Machine-learning estimates, not calculations

With ML-r2SCAN+rVV10, we obtain for cubic V₃Sn(110) on cubic BaSnO₃(100) (remark: this method failed a lab check: work of separation) a work of separation per unit area of 4 J/m^2.

Calculations on monoclinic LaTaO₄(100) on trirutile MgSb₂O₆(001) with ML-r2SCAN+rVV10 yield a work of separation per unit area of 1.5 J/m^2.

Calculations on AgMg(110) on V2C(110) (ζ-Fe2N structure) with ML-r2SCAN+rVV10 (remark: this method has passed no lab check, and failed one on pairs that react) yield an interface separation energy of 2.6 J/m^2.

With ML-r2SCAN+rVV10, we obtain for tetragonal TiAl₃(101) on orthorhombic CaH₂(100) (remark: this method failed a lab check: work of separation) a work of separation per unit area of 1.7 J/m^2.

With ML-r2SCAN+rVV10, we obtain for cubic LuMg(100) on hexagonal Ta₅N₆(101̄0) a work of separation per unit area of 5 J/m^2.

With ML-r2SCAN+rVV10, we obtain for bcc Cs(111) on CsCl-type SmRh(111) a work of separation per unit area of 0.9 J/m^2.

With ML-r2SCAN+rVV10, we obtain for P-31m InSiTe3(0001) on R-3m BaSiF6(11-20) a work of separation per unit area of 0.2 J/m^2.

With ML-r2SCAN+rVV10, we obtain for cubic Fe(110) on cubic NbRuSb(110) (remark: this method failed a lab check: work of separation) a work of separation per unit area of 3.8 J/m^2.

Calculations on L10 NbIr(100) on delafossite PtCoO₂(0001) with ML-r2SCAN+rVV10 yield a work of separation per unit area of 6.2 J/m^2.

Calculations on bcc Mo(110) on anti-ThCr2Si2-type La₂BiO₂(103) with ML-r2SCAN+rVV10 yield a work of separation per unit area of 2 J/m^2.

Calculations on monoclinic Pd₇Se₂(101̄) on cubic Nb₃Pt(100) with ML-r2SCAN+rVV10 yield a work of separation per unit area of 4.2 J/m^2.

Calculations on a Sr(001) coating on B-terminated ZrB₂(0001) with ML-r2SCAN+rVV10 (remark: this method has passed no lab check, and failed one on pairs that react) yield an interface separation energy of 3 J/m^2.

Calculations on orthorhombic YFeO₃(100) on pyrochlore Ca₂Nb₂O₇(110) with ML-r2SCAN+rVV10 yield a work of separation per unit area of 1.2 J/m^2.

With ML-r2SCAN+rVV10, we obtain for hexagonal SrAg₅(0001) on M'-GdTaO₄(001) (remark: this method failed a lab check: work of separation) a work of separation per unit area of 1.3 J/m^2.

With ML-r2SCAN+rVV10, we obtain for CaCu5-type ThIr₅(101̄0) on cubic Ca(111) a work of separation per unit area of 3.3 J/m^2.

With ML-r2SCAN+rVV10, we obtain for orthorhombic BaPd(010) on rhombohedral CuAlO₂(011̄2) (remark: this method failed a lab check: work of separation) a work of separation per unit area of 0.8 J/m^2.